rhombohedral RbSn2P3O12 in R-3, #148, substitutional Cl impurity at the O site by ML-HSE06 (remark: further charges may be stable) -> transition level above valence band (+1/0) 4.64 eV
rhombohedral MgTiAl2O6 in R-3, #148, vacancy on the Al sublattice by ML-r2SCAN with HSE06 band edges (remark: further charges may be stable) -> transition level above valence band (+1/0) 1.38 eV
monoclinic Pb2GeS4 in P2_1/c, #14, substitutional Sm impurity at the Pb site by ML-r2SCAN+rVV10 with HSE06 band edges (remark: further charges may be stable; 4f levels left out) -> transition level above valence band (+1/0) 2.26 eV
Mg3HgO4 in Cmmm, Cl on O's site by ML-HSE06 (remark: further charges may be stable) -> transition level above valence band (+1/0) 2.16 eV
monoclinic TiBa2OF6 in Cc, #9, vacancy on the F sublattice by ML-HSE06 (remark: further charges may be stable) -> transition level above valence band (+1/0) 4.54 eV
rhombohedral WSr3O6 in R-3, #148, substitutional La impurity at the Sr site by ML-r2SCAN with HSE06 band edges (remark: further charges may be stable) -> transition level above valence band (+1/0) 3.84 eV
Na2ZnO2 in P21/c, Zn on Na's site by ML-HSE06 (remark: further charges may be stable) -> transition level above valence band (+1/0) 3.13 eV
tetragonal BaH2O in P4/nmm, #129, vacancy on the H sublattice by ML-HSE06 (remark: further charges may be stable) -> transition level above valence band (+1/0) 2.79 eV